Estimated by a model fitted to DFT

At the ML-estimated HSE06 level, a complex of a Ga_O substitution and a Re_La substitution in hexagonal La2O3 shows a pair binding energy (Ga_O(-3) + Re_La(-2) → Ga_O–Re_La(-5)) of 1.28 eV. According to surrogate HSE06, the F_C-Fe_i pair in 4H-SiC has a binding energy (attraction positive) for F_C(+1) + Fe_i(0) → F_C–Fe_i(+1) of 1.4 eV. According to ML-predicted HSE06, C on Ga's site next to Cl on O's site in monoclinic Ga2O3 has a fixed-charge binding energy (q = +2) of 0.4 eV. According to ML-estimated HSE06, a Si atom occupying an O site next to W at a Hf site in monoclinic HfO2 (P21/c) has a binding energy associated with Si_O(-1) + W_Hf(+1) → Si_O–W_Hf(0) of 2.4 eV. According to estimated HSE06, the Cr interstitial next to Cl at a site normally held by S in 2H-MoS2 (P63/mmc) has a binding energy when E_F lies at the conduction band's bottom of 0.53 eV. According to ML-estimated HSE06, the nearest-neighbour pair of Br on the Te sublattice and the Fe_Cd substitutional defect in zinc-blende CdTe has a stabilization energy of the pair in Br_Te(+1) + Fe_Cd(0) → Br_Te–Fe_Cd(+1) of 0.21 eV. At the ML-predicted HSE06 level, a complex of tantalum at a hafnium site and a Ta_Hf substitution in HfZrO4 (Pc) (an ordered alloy) shows a binding energy (positive if they attract) (between neutral defects) of 0.23 eV. At the ML-HSE06 level, the Re_Si-Cr_i pair in Si2N2O (Cmc21) shows a binding energy with the Fermi level at the valence band's top of -2.53 eV. At the estimated HSE06 level, K replacing an Al atom paired with a missing Al atom in wurtzite AlN shows a complex binding energy, K_Al(+1) + v_Al(+1) → K_Al–v_Al(+2) of 2.77 eV. According to ML-predicted HSE06, a complex of a Pd_C substitution and an extra, interstitial Na atom in diamond has a binding energy (positive if they attract) (Fermi level at the conduction band's bottom) of 3.48 eV. According to ML-estimated HSE06, an Ag_Zn substitution next to germanium replacing a zinc atom in wurtzite ZnO has a binding energy (positive if they attract) (between neutral defects) of 2.31 eV. At the surrogate HSE06 level, Si substituting for In in the first coordination shell of a single Ga atom replacing P in zinc-blende InP (F-43m) shows a neutral-state association energy of 1.35 eV.